Estimates, from a fitted model

Columns: ML-estimated Young's modulus [GPa]; ML-estimated melting point [K]; ML-estimated polycrystalline bulk modulus [GPa]; ML-estimated thermal conductivity λ [W/m·K]
MgFe2Ge2 132 1210 101 4.30
MnAsAgO4 79 1197 88 1.81
V3LaSr3O12 94 1629 76 1.91
GaHoSi 141 1540 87 20.4
Ta2.9Zr5.1O0.02 66 1935 113 11.5
HgCr3Lu 138 1491 105 5.5
Dy3Nb0.6P0.4O7 185 2154 144 1.24
Zn4La8Sr5O21 149 1978 115 1.91